{"compound": "monoclinic Rb2K2ZrPo4", "space_group": "P21/m, #11", "method": "ML-r2SCAN meta-GGA", "predicted band gap [eV]": 2.00}